| compound | space group | theory | resistivity–mean free path product along the best axis [×10⁻¹⁶ Ω m²] |
|---|---|---|---|
| hexagonal CrPRh | P6̄2m, hexagonal | ML-r2SCAN | 34 |
| monoclinic AgAu₂Ba₈Zn | P2/m, monoclinic | ML-r2SCAN | 31 |
| orthorhombic MnPt₂Zn₈ | Immm, orthorhombic | ML-r2SCAN | 12 |
| orthorhombic OsSrY | Cmce, orthorhombic | ML-r2SCAN | 21 |
| orthorhombic LiSe₅Sn₄ | Cmmm, orthorhombic | ML-r2SCAN | 24 |
| tetragonal Al₃LiY₄ | I4/mmm, tetragonal | ML-r2SCAN | 27 |
| Zr15Zn16In2Ga5 | C2/m | ML-r2SCAN | 23 |
| Rh3Zn3Ga | P-1 | ML-r2SCAN | 13 |
| tetragonal MgSc₄Ti₅ | P4/mmm, tetragonal | ML-r2SCAN | 22 |
| rhombohedral CoIr₇Y₈Zn₂₄ | R3̄m, rhombohedral | ML-r2SCAN | 21 |
| Ti2Nb6Ge | P-1 | ML-r2SCAN | 13 |
| tetragonal Co₂NaSc₆Si₉Sn₅ | P4/mmm, tetragonal | ML-r2SCAN | 16 |
| Sc6CoZn5 | Cmmm | ML-r2SCAN | 15 |
| ScYAl2 | Cmcm | ML-r2SCAN | 19 |
| monoclinic Fe₅Ni | C2/m, monoclinic | ML-r2SCAN | 8 |
| Co2ZnSi6 | Immm | ML-r2SCAN | 13 |